Key facts about N3Ti0.5Sc0.5
• ML-estimated band gap: 1.40 eV
Key facts about KCd3.76Mg0.24As3
• ML-estimated band gap: 0.23 eV
Key facts about Ag2TeS5O6F14
• ML-estimated band gap: 4.05 eV
Key facts about Bi0.14Cl9Sb1.86Tl3
• ML-estimated band gap: 2.76 eV
Key facts about RbRh(CuS2)2
• ML-estimated band gap: 0.96 eV
Key facts about Nd3S(IO2)3
• ML-estimated band gap: 4.41 eV
Key facts about CuIn0.27Ga0.73S1.8Se0.2
• ML-estimated band gap: 2.16 eV
Key facts about CsTa0.95Nb0.05Te6
• ML-estimated band gap: 0.38 eV
Key facts about Tl2SbGaSe4
• ML-estimated band gap: 1.22 eV
Key facts about SrMgSO
• ML-estimated band gap: 4.03 eV
Key facts about Cs2Si2Ag16Te13
• ML-estimated band gap: 1.74 eV
Key facts about Fe2HgTe4
• ML-estimated band gap: 0.22 eV
Key facts about YbInCu2O5
• ML-estimated band gap: 1.71 eV
Key facts about Cs2ZnSn3Te8 (P212121)
• ML-estimated band gap: 0.80 eV
Key facts about Cu2Si0.8Sn0.2S3
• ML-estimated band gap: 2.30 eV
Key facts about Dy(GaS2)3
• ML-estimated band gap: 2.83 eV